# ML estimates for possibly hypothetical materials

1. BiSiTe3 (space group P212121, #19): ML-r²SCAN+rVV10 vibrational contribution to the free energy at 298 K -55 meV per atom
2. Sc4PdAl2Ga (space group R-3m, #166): ML-DFT (r2SCAN) imaginary permittivity ε″ at 633 nm 20